K4 Mg2 O1 Se3(100) surface in Cm, monoclinic | ML-r²SCAN+rVV10 | ionization potential 3.17 eV
O18 Pb1 Sr15 Te2(130) surface in C2/c, monoclinic | ML-r2SCAN meta-GGA | ionization potential 3.24 eV
InY2N3 in Cc | ML-r2SCAN meta-GGA | shear modulus G 62 GPa
Lu1 O6 Y3 in C2, monoclinic, interstitial Y | ML-HSE06 hybrid DFT (remark: further charges may be stable) | trap level Et − Ev (0/−1) 5.29 eV
calcium silicon nitride(110) surface in I4̄2d, tetragonal, from the bulk band edges | ML-r²SCAN+rVV10 | ionization potential 4.64 eV
ScNiAl4 in Cmcm, (112) surface | ML-r2SCAN meta-GGA | vacuum work function 4.32 eV
C5 Fe1 Th3 V1 in P4/mmm, tetragonal | ML-r²SCAN, from the Fermi surface | ⟨ωp⟩ 2.77 eV
Hf3 In1 N3 Th2 in Cmcm, orthorhombic | ML-r2SCAN meta-GGA | estimated Eg 0.00 eV